Zr2AsP (space group P63/mmc); ML-r2SCAN; vibrational free energy (600 K) -117 meV/atom
monoclinic strontium gallate (SrGa2O4) (space group P21/m); ML-r2SCAN; vibrational free energy (600 K) -47 meV/atom
SrAl2SiO6 (space group P1); ML-r2SCAN; vibrational free energy (600 K) -10 meV/atom
Ag3NbTe2Se2 (space group Cmm2); ML-r2SCAN+rVV10; vibrational free energy (600 K) -215 meV/atom